The numbers that follow are not calculations or measurements: all are machine-learned estimates of what the specified method would give. Some random noise has been added.

Q: What is the estimated HSE06 total binding energy (neutral cluster relative to all its separate neutral parts, positive if bound) for the C3SV complex in Ge (germanium)? A: 3.2 eV.
The pair binding energy (neutral defects, > 0 is attractive) obtained with estimated HSE06 for N on Ge's site next to Se on Ge's site in diamond-cubic Ge (Fd-3m) is 2.1 eV.
The estimated HSE06 functional places the binding energy E_b (> 0 is attractive) for neutral defects for a pair made of a substitutional Br atom and a substitutional Mn atom in Si at 2.5 eV.
The binding energy (positive if they attract) (between neutral defects) for a S_i-Cl_Ge pair in diamond-cubic Ge (#227), according to estimated HSE06, is 2.2 eV.
